Crystal, Symmetry, Case, Theory, E_f [eV]
Hg2Mn3O2Sb2, I4/mmm, "neutral oxygen monovacancy, O-rich growth conditions", ML-r²SCAN, 3.75
Al3Cr3GeC2, P63/mmc, "neutral C vacancy, C-rich", ML-r²SCAN, 0.85
N2NbTm, Im-3m, "neutral nitrogen monovacancy, N-rich growth conditions", ML-r²SCAN, 2.68
B3Eu4KN6, Im-3m, "neutral nitrogen monovacancy, N-rich growth conditions", ML-r²SCAN, 3.62
CMn3Zn, Pm-3m, "neutral carbon monovacancy, C-rich growth conditions", ML-r²SCAN, 0.83
LaNiIn, Pnma, "neutral La vacancy, La-rich", ML-r²SCAN, 2.84
normal spinel cobalt gallate, -, "neutral oxygen monovacancy, O-rich growth conditions", ML-r²SCANh, 5.36
Fe15P2Sb4SiSn2, I4/mcm, "neutral iron monovacancy, Fe-rich growth conditions", ML-r²SCAN, 0.24
CaRu6O12, P4/n, "neutral Ca vacancy, Ca-rich", ML-r²SCAN, 6.72
Au3InMg2Sb2, P4/mmm, "neutral magnesium monovacancy, Mg-rich growth conditions", ML-r²SCAN, 1.35
InO6Sc3, R-3, "neutral oxygen monovacancy, O-rich growth conditions", ML-r²SCAN, 5.27
Ba2LuO6Sb, R-3, "neutral oxygen monovacancy, O-rich growth conditions", ML-r²SCAN, 4.84
AuRuSb6, C2/m, "neutral ruthenium monovacancy, Ru-rich growth conditions", ML-r²SCAN+rVV10, 2.01
Be4N4Th, I4_1/amd, "neutral nitrogen monovacancy, N-rich growth conditions", ML-r²SCAN, 4.07
N6S2Se5Te4Zn2, P2/m, "neutral zinc monovacancy, Zn-rich growth conditions", ML-r²SCAN+rVV10, 2.81
N3Th4, I4/mmm, "neutral nitrogen monovacancy, N-rich growth conditions", ML-r²SCAN, 3.90
O5SiZn2, I4_1/amd, "neutral oxygen monovacancy, O-rich growth conditions", ML-r²SCAN, 0.92
As2Be7Sb12Si4Sn3, P-1, "neutral silicon monovacancy, Si-rich growth conditions", ML-r²SCAN+rVV10, 1.69
Co2Ga3Sc, Cmcm, "neutral gallium monovacancy, Ga-rich growth conditions", ML-r²SCAN+rVV10, 1.95
potassium tantalate, R3m, "neutral oxygen monovacancy, O-rich growth conditions", ML-r²SCAN, 6.06
Fe8Ga2Si, C2/m, "neutral gallium monovacancy, Ga-rich growth conditions", ML-r²SCAN, 1.89
Au4Cr, I4/m, "neutral gold monovacancy, Au-rich growth conditions", ML-r²SCAN, 0.77
B9GaO18Y2, P1, "neutral oxygen monovacancy, O-rich growth conditions", ML-r²SCAN, 5.07
Au6PdZn, I4/mmm, "neutral gold monovacancy, Au-rich growth conditions", ML-r²SCAN, 0.47
MoPd2Pr, I4mm, "neutral molybdenum monovacancy, Mo-rich growth conditions", ML-r²SCAN+rVV10, 0.79
magnesium pyrophosphate, P2_1/c, "neutral magnesium monovacancy, Mg-rich growth conditions", ML-r²SCAN+U, 10.70
BiFrKNa, P-3m1, "neutral bismuth monovacancy, Bi-rich growth conditions", ML-r²SCAN, 2.38
Sc5SeTe5, C2/m, "neutral scandium monovacancy, Sc-rich growth conditions", ML-r²SCAN, 0.89
Ca2Co2P2N, C2/m, "neutral N vacancy, N-rich", ML-r²SCAN, 2.07
BaMgRhY3, Pmma, "neutral magnesium monovacancy, Mg-rich growth conditions", ML-r²SCAN, 1.19
Al2F12Ra3, Pnnm, "neutral fluorine monovacancy, F-rich growth conditions", ML-r²SCAN, 6.57
InLaPd2, P6_3/mmc, "neutral lanthanum monovacancy, La-rich growth conditions", ML-r²SCAN, 3.98